Machine-learning estimates, not calculations

At the ML-HSE06 level, Fe on Al's site next to interstitial Co in α-Al2O3 shows a binding energy of the -2 complex of 1.07 eV.
According to ML-predicted HSE06, a complex of Li substituting for Ga and Se substituting for As in zinc-blende GaAs (remark: shallow levels aren't counted) has a CBM-referenced depth of ε(0/-1) of 1.31 eV.
According to ML-estimated HSE06, the Mn_Zr-Nb_Zr complex in monoclinic ZrO2 has a binding energy with the Fermi level at the host's own trapped hole's level of -0.2 eV.
According to ML-predicted HSE06, one Ge atom in place of a host Si atom and substitutional Ta on the Si site side by side in beta-Si3N4 (remark: shallow levels aren't counted) has a ε(0/-1) referenced to the valence band edge of 3.87 eV.
According to surrogate HSE06, the Ag_In-N_i pair in crystalline InGaZnO4, with Ga and Zn ordered in rows has a binding energy (attraction positive) for Ag_In(-1) + N_i(+2) → Ag_In–N_i(+1) of 2.29 eV.
According to surrogate r2SCAN, the Fe interstitial, q = +1 in Ga2O3 (β-phase) has a migration barrier of 0.14 eV.
At the ML-estimated HSE06 level, Pd in interstitial configuration with charge +2 in BeO (wurtzite) shows an activation energy for migration of 1.56 eV.
At the estimated HSE06 level, B on Al's site next to interstitial Fe in wurtzite AlN shows a defect-pair binding energy for B_Al(0) + Fe_i(0) → B_Al–Fe_i(0) of 0.8 eV.
According to estimated HSE06, a nearest-neighbor pair of interstitial Co and substitutional P on the Zr sublattice in Hf0.5Zr0.5O2 in hafnia's polar orthorhombic form, with Hf and Zr in alternate (001) planes (remark: shallow levels aren't counted) has a E_C − ε(-1/-2) of 0.88 eV.
At the ML-HSE06 level, a complex of substitutional copper on the silicon sublattice and substitutional gallium on the silicon sublattice in low quartz (SiO2) (remark: shallow levels aren't counted) shows a E(-1/-2) − E_VBM of 2.81 eV.
According to ML-estimated HSE06, Nb on B's site next to a vacancy of B in zinc-blende BAs (remark: shallow levels aren't counted) has a distance of the +1/0 level below the conduction band of 1.47 eV.
At the estimated HSE06 level, Ga replacing a Ge atom paired with a Na atom at an interstitial site in quartz-type GeO2 (remark: shallow levels aren't counted) shows a transition level above valence band (0/-2) of 5.44 eV.
According to ML-predicted HSE, a P-for-O substitution complexed with vanadium at an interstitial site in ferroelectric orthorhombic hafnia has a binding energy E$_{b}$ for neutral defects (positive = bound) of 2.66 eV.
According to ML-predicted r2SCAN, interstitial Ba diffusion in SiC (space group P63mc) (4H, charge +2) has a kinetic barrier to long-range diffusion of 2.35 eV.
At the ML-predicted HSE06 level, one B atom in place of a host Al atom paired with a single Lu atom replacing La at nearest-neighbour distance in rhombohedral LaAlO3 shows a binding energy (Fermi level at the valence band's top) of 0.01 eV.
At the ML-estimated HSE06 level, an I_N substitution paired with an extra, interstitial Ga atom in hexagonal GaN (remark: shallow levels aren't counted) shows a transition level above valence band (+3/+1) of 2.27 eV.
According to surrogate HSE06, an extra, interstitial Ni atom beside N on the Se site in 2H-WSe2 (space group P63/mmc) has an association energy for N_Se(0) + Ni_i(+1) → N_Se–Ni_i(+1) of 0.55 eV.
At the ML-estimated HSE06 level, the As_In-O_P pair in zinc-blende InP (remark: shallow levels aren't counted) shows a transition level above valence band (+1/0) of 1.19 eV.
At the ML-predicted HSE06 level, a nearest-neighbor pair of a chromium atom at an interstitial site and silver substituting for cadmium in zinc-blende CdTe (space group F-43m) shows a binding energy (positive if they attract) (Ag_Cd(-1) + Cr_i(+1) → Ag_Cd–Cr_i(0)) of 0.5 eV.
According to ML-estimated HSE06, a nearest-neighbor pair of a F_N substitution and Cl replacing a N atom in h-BN (space group P63/mmc) has a charge-neutral pair binding energy of 2.02 eV.
According to surrogate HSE06, interstitial Mn next to interstitial Mn in diamond cubic Si has a binding energy, neutral complex from neutral partners of 1.13 eV.
According to ML-HSE06, Hf atom at an interstitial site in the +4 charge state in orthorhombic YF3 has a long-range migration barrier of 2.24 eV.
According to ML-estimated HSE06, the Ca-on-Mo substitution adjacent to the Ca_Mo substitutional defect in bulk 2H-MoS2 has a binding energy (Fermi level at the conduction band's bottom) of -1.02 eV.
According to surrogate r2SCAN, Si on interstitial sites carrying total charge +4 in fluorite CaF2 has an activation energy for migration of 2.4 eV.